Q: What does ML-HSE06+D3 give for calcium gallium telluride (CaGa2Te4) (#166)?
A: The estimated Eg is 0.34 eV.

Task: estimate the ML-HSE06 result for NdBrF2 (R-3m) (remark: 4f levels left out).
Answer: estimated Eg 6.19 eV

Q: What does ML-HSE06 give for BiPO4 (P31m)?
A: The estimated Eg is 4.80 eV.

Q: What does ML-HSE06 give for Ba3Ca9Al4S16F4 (#89)?
A: The estimated Eg is 3.94 eV.